Y₅V₂Ir₂Ru₇Au₄ [P2₁/m, #11] by ML-r2SCAN → volume-specific absorption cross-section σ_abs/V of a small sphere in H₂O (700–1350 nm) 3.62 μm²/μm³
MnYBi [I4/mmm, #139] by ML-r²SCAN+rVV10 → volume-specific absorption cross-section σ_abs/V of a small sphere in H₂O (700–1350 nm) 5.79 μm²/μm³
Ru₃Ir₄ [I4/mmm, #139] by ML-r2SCAN → volume-specific absorption cross-section σ_abs/V of a small sphere in H₂O (700–1350 nm) 1.89 μm²/μm³
Zr₂VIn [P4/mmm, #123] by ML-r2SCAN → volume-specific absorption cross-section σ_abs/V of a small sphere in H₂O (700–1350 nm) 4.49 μm²/μm³